Neural-network predictions for materials that may not exist:

ML-r2SCAN with HSE06 band edges run on In4SiC4 in P63mc, In vacancy, in the growth that favours it most (remark: further charges may be stable) finished: defect formation energy at mid-gap = 2.73 eV
ML-r2SCAN with HSE06 band edges run on Y₂C₃N₆ in C2/m, #12, H interstitial, at the defect's most favorable μ limit (remark: further charges may be stable) finished: defect formation energy at mid-gap = 1.13 eV
ML-r2SCAN+rVV10 with HSE06 band edges run on potassium rhenium nitride K₃ReN₃ in P2₁/c, #14, K vacancy defect, at the defect's most favorable μ limit (remark: further charges may be stable) finished: defect formation energy at mid-gap = 0.47 eV
ML-r2SCAN+rVV10 with HSE06 band edges run on MnCu₂SiSe₄ in I-42m, #121, Cu vacancy defect, at the defect's most favorable μ limit (remark: further charges may be stable) finished: defect formation energy at mid-gap = -0.15 eV
ML-r2SCAN with HSE06 band edges run on copper cobalt platinum sulfide CuCoPtS₄ in Imma, #74, Co self-interstitial, at the defect's most favorable μ limit (remark: further charges may be stable) finished: defect formation energy at mid-gap = 2.08 eV
an ML model of the study of a defect (r2SCAN+rVV10, against HSE06's band edges) run on AgHg2BS4 in Pmn21, interstitial H (remark: further charges may be stable) finished: energy of formation of the defect with the Fermi energy at the gap centre, in the growth limit that favours it = 0.77 eV
an ML model of the study of a defect (r2SCAN, against HSE06's band edges) run on NiSi64 in R-3m, interstitial H (remark: further charges may be stable) finished: energy of formation of the defect with the Fermi energy at the gap centre, in the growth limit that favours it = 1.71 eV
ML-r2SCAN with HSE06 band edges run on strontium zirconium nitride SrZrN₂ in P4/nmm, #129, P atom occupying a N lattice site, at the defect's most favorable μ limit (remark: further charges may be stable) finished: defect formation energy at mid-gap = 1.94 eV
ML-r2SCAN with HSE06 band edges run on rhenium aluminum germanide ReAlGe in P4/nmm, #129, Ge antisite on the Re site, at the defect's most favorable μ limit (remark: further charges may be stable) finished: defect formation energy at mid-gap = 2.23 eV
ML-r2SCAN+rVV10 with HSE06 band edges run on GaCdSbSe in R3m, #160, C atom occupying a Sb lattice site, at the defect's most favorable μ limit (remark: further charges may be stable) finished: defect formation energy at mid-gap = 2.35 eV
ML-r2SCAN with HSE06 band edges run on BiAsO4 in P21/m, O vacancy, in the growth that favours it most (remark: further charges may be stable) finished: defect formation energy at mid-gap = 0.59 eV
ML-r2SCAN with HSE06 band edges run on rubidium niobium oxide RbNbO₃ in P2/c, #13, W atom occupying a Nb lattice site, at the defect's most favorable μ limit (remark: further charges may be stable) finished: defect formation energy at mid-gap = -1.20 eV